Approximate values from a learned model for possibly hypothetical materials (not simulated directly):

At the ML-r²SCAN+rVV10 level, La3Pd2Ge3 (space group Cmcm) shows an electronic density of states at the Fermi level N(EF) of 0.339 per eV per atom.
According to ML-r²SCAN, Zn4ScCa3 (space group P4/mmm, no. 123) has an electronic density of states at the Fermi level N(EF) of 0.586 per eV per atom.
At the ML-r²SCAN level, SrMg3Zn8 (space group R3m) shows an electronic density of states at the Fermi level N(EF) of 0.296 per eV per atom.
According to ML-r²SCAN, UNi2Tl2S4 (space group C2/m, no. 12) has an electronic density of states at the Fermi level N(EF) of 0.311 per eV per atom.
At the ML-r²SCAN level, Bi8MgPd3 (space group R-3, no. 148) shows an electronic density of states at the Fermi level N(EF) of 0.432 per eV per atom.
At the ML-r²SCAN level, Au21SnFeGa3Zr (space group P4/mmm, no. 123) shows an electronic density of states at the Fermi level N(EF) of 0.373 per eV per atom.
At the ML-r²SCAN level, La3PdZn8 (space group P4/mmm, no. 123) shows an electronic density of states at the Fermi level N(EF) of 0.566 per eV per atom.
According to ML-r²SCAN, AlZnV3 (space group Cmcm, no. 63) has an electronic density of states at the Fermi level N(EF) of 0.599 per eV per atom.
According to ML-r²SCAN, Ag3Hf5 (space group Pmm2, no. 25) has an electronic density of states at the Fermi level N(EF) of 0.585 per eV per atom.
According to ML-r²SCAN, AuFeSrBaN (space group Cmce, no. 64) has an electronic density of states at the Fermi level N(EF) of 0.362 per eV per atom.
At the ML-r²SCAN level, Hf6Sc3In3Te14Pt6 (space group I4/mmm, no. 139) shows an electronic density of states at the Fermi level N(EF) of 0.235 per eV per atom.
According to ML-r²SCAN, SnInMgTi (space group Pmmm, no. 47) has an electronic density of states at the Fermi level N(EF) of 0.433 per eV per atom.
According to ML-r²SCAN, Ga4InIr5 (space group P4/mmm, no. 123) has an electronic density of states at the Fermi level N(EF) of 0.247 per eV per atom.
At the ML-r²SCAN level, BeCd6Sb (space group Amm2, no. 38) shows an electronic density of states at the Fermi level N(EF) of 0.279 per eV per atom.
According to ML-r²SCAN, Pt3Ni2Sr (space group P6/mmm, no. 191) has an electronic density of states at the Fermi level N(EF) of 0.633 per eV per atom.
According to ML-r²SCAN, Sc3TlZn12In2 (space group Pm) has an electronic density of states at the Fermi level N(EF) of 0.357 per eV per atom.
At the ML-r²SCAN level, GaZnY6 (space group I4/mmm, no. 139) shows an electronic density of states at the Fermi level N(EF) of 0.610 per eV per atom.
At the ML-r²SCAN level, Zr2Ce2NaTe4S4 (space group R-3m, no. 166) shows an electronic density of states at the Fermi level N(EF) of 0.596 per eV per atom.
At the ML-r²SCAN level, HfSi3Ni4 (space group Pmmm, no. 47) shows an electronic density of states at the Fermi level N(EF) of 0.479 per eV per atom.
At the ML-r²SCAN level, Cu7Al12Zr4Mg7La7 (space group P-1, no. 2) shows an electronic density of states at the Fermi level N(EF) of 0.514 per eV per atom.
According to ML-r²SCAN, V12Cu3Ge (space group Pmmm) has an electronic density of states at the Fermi level N(EF) of 1.03 per eV per atom.
According to ML-r²SCAN, Mo2CAs (space group R-3m, no. 166) has an electronic density of states at the Fermi level N(EF) of 0.457 per eV per atom.
According to ML-r²SCAN, Pt2Pd5Zn20Ca3 (space group P1, no. 1) has an electronic density of states at the Fermi level N(EF) of 0.350 per eV per atom.
According to ML-r²SCAN, SnCo2Ga2Zr6 (space group P-1, no. 2) has an electronic density of states at the Fermi level N(EF) of 0.74 per eV per atom.
At the ML-r²SCAN level, CuIr5Sc2C2 (space group P4/mbm, no. 127) shows an electronic density of states at the Fermi level N(EF) of 0.396 per eV per atom.
At the ML-r²SCAN level, Hf2Ti4In2N (space group I4/mmm) shows an electronic density of states at the Fermi level N(EF) of 0.73 per eV per atom.
At the ML-r²SCAN level, Sc5NbCo3Rh3 (space group Immm) shows an electronic density of states at the Fermi level N(EF) of 0.405 per eV per atom.
According to ML-r²SCAN, Pd5Sc (space group Cmmm, no. 65) has an electronic density of states at the Fermi level N(EF) of 0.608 per eV per atom.
At the ML-r²SCAN level, InGaCuSr (space group R3m, no. 160) shows an electronic density of states at the Fermi level N(EF) of 0.407 per eV per atom.
At the ML-r²SCAN level, Os2Dy (space group P63/mmc, no. 194) shows an electronic density of states at the Fermi level N(EF) of 0.99 per eV per atom.
According to ML-r²SCAN+rVV10, Er5Tb4La6Sr15Te30 (space group C2/m, no. 12) has an electronic density of states at the Fermi level N(EF) of 0.348 per eV per atom.
According to ML-r²SCAN, TiSi9N4O3 (space group P6/mmm, no. 191) has an electronic density of states at the Fermi level N(EF) of 0.127 per eV per atom.